ML estimates for materials that may not exist.

According to ML-DFT-r2SCAN, ordered Sc0.8Al0.2N (Pmn2_1) has an electron band mass of 0.43 mₑ.